1. TiSi/a-Al$_{2}$O$_{3}$: ML-DFT (r2SCAN) (remark: a learned potential made the glass; this method failed a lab check) effective work function (EWF) 3.86 eV